Estimated by a model fitted to DFT

According to surrogate HSE06, a complex of the Te_As substitutional defect and one Cr atom in an interstitial position at nearest-neighbour separation in zinc-blende GaAs has a binding energy of the neutral pair of 0.17 eV.
According to ML-HSE06, a complex of As at a Zr site and Si in place of one Zr atom in HfZrO4 [Pc] (an ordered alloy) has a binding energy associated with As_Zr(-1) + Si_Zr(0) → As_Zr–Si_Zr(-1) of 0.53 eV.
According to ML-estimated HSE06, the La-on-Si substitution and the Sc-on-Si substitution side by side in sinoite (Si2N2O) (remark: shallow levels aren't counted) has an energy of the +1/0 transition above the valence band top of 0.64 eV.
According to estimated r2SCAN, the N_O-V_O pair [-1] in ZrO2 (tetragonal) has a migration barrier of 3.17 eV.
According to ML-estimated HSE06, Ba on Ga's site next to Ge on Ga's site in wurtzite GaN has a pair binding energy at total charge +1 of 0.32 eV.
According to ML-predicted HSE06, interstitial O adjacent to the Sc-on-Si substitution in α-quartz SiO2 (remark: shallow levels aren't counted) has a +2/+1 ionization level above the VBM of 0.44 eV.
According to surrogate HSE06, the first-neighbour pair formed by the Zr-on-In substitution and H at an interstitial site in zinc-blende InP has a binding energy with pair and constituents neutral of 0.84 eV.
At the ML-HSE06 level, the Na_i defect with one La atom in place of a host Si atom as its nearest neighbour in beta-Si3N4 (remark: shallow levels aren't counted) shows a +1/0 thermodynamic level (from VBM) of 0.75 eV.